The numbers that follow are not calculations or measurements: all are machine-learned estimates of what the specified method would give. Some random noise has been added.

With the ML-r²SCAN functional, the segregation energy (best interface site versus semiconductor bulk, negative values favour pile-up) for zinc on a host lattice site at an interface site in the BaGe/Si(100) stack (remark: an idealized interface) works out to -1.3 eV.
What does ML-r²SCAN give for the dopant segregation energy of the carbon-on-Si substitution at the Er5Si3/Si(111) interface (remark: an idealized interface)? -0.6 eV.
The ML-r²SCAN number for the segregation energy (dopant energy at the best interface site minus that inside the semiconductor) of an interstitial niobium atom at the junction of Sb (arsenic type) and Si(100) (remark: an idealized interface) is -0.7 eV.
The ML-r²SCAN dopant segregation energy (positive if the dopant prefers the semiconductor interior to every interface site) for Re on Ge(110) with platinum at an interstitial site at the interface (remark: an idealized interface) is about -2.98 eV.
Note on interstitial zirconium at the buried interface of CaGe-covered Si(100) (remark: an idealized interface): interfacial segregation energy (energy at the preferred interface site, taking the semiconductor interior as zero) with ML-r²SCAN is -1.29 eV.
Next is gallium occupying one Si site in the interfacial region of Y/Si(111) (remark: an idealized interface), where ML-r²SCAN puts the segregation energy (final minus initial energy as the dopant leaves the semiconductor interior for the best interface site) at about -1.0 eV.
Within the ML-r²SCAN approximation, the interfacial segregation energy (energy at the preferred interface site, taking the semiconductor interior as zero) for a single zinc atom replacing Si in the interfacial region of Ga/Si(110) (remark: an idealized interface) takes the value about -1.19 eV.
In the case of indium at a site normally held by Si located at the SiGe(110)/TiPt8 boundary (remark: an idealized interface), the interfacial segregation energy (energy at the preferred interface site, taking the semiconductor interior as zero) from ML-r²SCAN is -1.2 eV.
Method: ML-r²SCAN; property: best-site segregation energy (interface minus semiconductor interior); structure: an interstitial vanadium atom at the junction of HfW2 and Si(110) (remark: an idealized interface); value: -2.63 eV.
The short answer is that the ML-r²SCAN bulk-to-interface segregation energy for substitutional indium at the interface of V3Si on SiGe(100) (remark: an idealized interface) is -0.8 eV.
With ML-r²SCAN, the energy of segregation (dopant at the optimal interface site minus dopant in the semiconductor) for an interface between NiGe and Si(110) containing substitutional sulfur on the Si site (remark: an idealized interface) is -2.1 eV.
Within ML-r²SCAN, the dopant segregation energy for CaGe2 (CaSi2 type) on Si(111) with an extra iron atom between lattice sites at the interface (remark: an idealized interface) comes to -0.7 eV.
